A fitted model's guesses (not first-principles results).

ML-DFT-r2SCAN predicts that Ag3F7Ge (space group Cm) has an ionic dielectric constant ε_ion of 7.5.

ML-DFT-r2SCAN gives La2O4Sr (space group Pnma) an ionic dielectric constant ε_ion of 26.1.